None of the values below was calculated or measured; each is a machine-learned estimate of what the named method would yield. Some random noise has been added.

The entry for the PtSi/Ge(110) heterointerface hosting selenium at a site normally held by Ge (remark: an idealized interface) records the ML-estimated r²SCAN segregation energy (best interface site versus semiconductor bulk, negative values favour pile-up) as -2.5 eV.
Turning to one vanadium atom in an interstitial position at the buried interface of Bi-covered Si(111) (remark: an idealized interface), the ML-estimated r²SCAN segregation energy (final minus initial energy as the dopant leaves the semiconductor interior for the best interface site) amounts to about -0.57 eV.
Next is interstitial iron at the buried interface of a-Ta0.6Si0.4O2.3-covered Si(100) (remark: an idealized interface; a learned potential made the glass), where ML-estimated r²SCAN puts the segregation energy (negative when the best interface site is more stable than a site inside the semiconductor) at 0.0 eV.
Checked the ML-estimated r²SCAN segregation energy per dopant atom for an extra ruthenium atom between lattice sites where Yb3Si5 (AlB2 type with ordered vacancies) meets Ge(100) (remark: an idealized interface) and got about -3.1 eV.
If ML-estimated r²SCAN is used for interstitial scandium at the interface of Si(100) with an overlayer of PtGe (remark: an idealized interface), the resulting best-site segregation energy (interface minus semiconductor interior) is -2.7 eV.
Turning to hafnium at an interstitial site at the interface between V3Ge (relaxed from COD 1538974) and SiGe(110) (remark: an idealized interface), the ML-estimated r²SCAN energy of segregation (dopant at the optimal interface site minus dopant in the semiconductor) amounts to -3.1 eV.
Q: What is the ML-estimated r²SCAN segregation energy per dopant atom for substitutional nitrogen at the buried interface of TaMoN (relaxed from COD 1525430)-covered SiGe(110) (remark: an idealized interface)? A: -2.39 eV.
Property: interface segregation energy; system: platinum at an interstitial site at the junction of ZrVSi and Si(110) (remark: an idealized interface); ML-estimated r²SCAN value: -2.57 eV.
[ML-estimated r²SCAN] The minimum segregation energy (interface minus semiconductor interior, at the most favourable site) for the ZrVSi/Ge(110) heterointerface hosting the sulfur-on-Ge substitution (remark: an idealized interface) is -3.6 eV.
Method: ML-estimated r²SCAN; property: segregation energy (negative when the best interface site is more stable than a site inside the semiconductor); structure: substitutional selenium sitting between the Sc2Pt (relaxed from COD 2106085) film and the Si(110) surface (remark: an idealized interface); value: about -2.15 eV.
The segregation energy (best interface site versus semiconductor bulk, negative values favour pile-up) that ML-estimated r²SCAN assigns to one platinum atom in an interstitial position where La meets Si(110) (remark: an idealized interface) is about -2.9 eV.
Result for tin occupying one Si site where NiP (relaxed from COD 1537574) meets Si(110) (remark: an idealized interface), ML-estimated r²SCAN level, segregation energy (best interface site versus semiconductor bulk, negative values favour pile-up): -0.7 eV.
Turning to interstitial zinc at the interface of Ge(111) with an overlayer of NbB (remark: an idealized interface), the ML-estimated r²SCAN dopant segregation energy (best interface site relative to the semiconductor interior, negative if the interface is preferred) amounts to -1.9 eV.
Going by ML-estimated r²SCAN, the bulk-to-interface transfer energy (dopant energy at the best interface site minus that in the semiconductor) for manganese at an interstitial site at the plane of contact between a-Al2O3 and Si3Ge(001) (remark: an idealized interface; a learned potential made the glass) should be about -0.5 eV.
The value we adopt for the ML-estimated r²SCAN best-site segregation energy (interface minus semiconductor interior) of sulfur on the Si sublattice located at the Si(111)/PdGe boundary (remark: an idealized interface) is -1.6 eV.
